Neural-network predictions for possibly hypothetical materials (not calculations)

ML-r2SCAN+rVV10 with HSE06 band edges gives Fm-3m Cu(100) on Cmcm SnSe(010) (remark: this method failed a lab check) a Schottky barrier height for electrons of 0.04 eV. ML-r2SCAN+rVV10 with HSE06 band edges predicts that orthorhombic SrCaSn(001) with a cubic PdCu₃(110) overlayer (remark: this method failed a lab check) has a Schottky barrier height for electrons of 0.51 eV. ML-r2SCAN+rVV10 with HSE06 band edges gives rocksaline MgMoN₂(101̄4) with a trigonal Ti₃O(0001) overlayer, coincidence cell 2 (remark: this method failed a lab check) a Schottky barrier height for electrons of 1.05 eV. ML-r2SCAN+rVV10 with HSE06 band edges gives cubic GaSb(110) with a hexagonal Zn(101̄0) overlayer (remark: this method failed a lab check) a Schottky barrier height for electrons of 0.52 eV. ML-r2SCAN+rVV10 with HSE06 band edges gives rhombohedral Ba₃As₂O₈(0001) with an α2-Ti₃Al(101̄0) overlayer (remark: this method failed a lab check) a Schottky barrier height for electrons of 0.73 eV. ML-r2SCAN+rVV10 with HSE06 band edges predicts that tetragonal InGaSb₂(100) [zincblende (110)] with a pyrite-type PdSb₂(110) overlayer (remark: this method failed a lab check) has a Schottky barrier height for electrons of 0.13 eV. ML-r2SCAN+rVV10 with HSE06 band edges predicts that rhombohedral BaTiO₃(112̄0) with a rhombohedral NiS(022̄1) overlayer (remark: this method failed a lab check) has a Schottky barrier height for electrons of 0.72 eV. ML-r2SCAN+rVV10 with HSE06 band edges predicts that Cmcm ZrSi2(010) on R-3c CaCO3(10-14), fit 3 (remark: this method failed a lab check) has a Schottky barrier height for electrons of 2.16 eV. ML-r2SCAN+rVV10 with HSE06 band edges gives cubic SrS(100) with a rhombohedral SrSn₂As₂(0001) overlayer (remark: this method failed a lab check) a Schottky barrier height for electrons of 1.67 eV. ML-r2SCAN+rVV10 with HSE06 band edges predicts that tetragonal HgCdTe₂(001) [zincblende (100)] with a cubic YSb(100) overlayer (remark: this method failed a lab check) has a Schottky barrier height for electrons of -0.07 eV. ML-r2SCAN+rVV10 with HSE06 band edges predicts that SiO₂(001) [P4₁2₁2] with a hexagonal MgB₂(0001) overlayer (remark: this method failed a lab check) has a Schottky barrier height for electrons of 2.80 eV. ML-r2SCAN+rVV10 with HSE06 band edges predicts that Pnma Co2Si(101) on I4/mcm TlInSe2(100) (remark: this method failed a lab check) has a Schottky barrier height for electrons of 0.07 eV.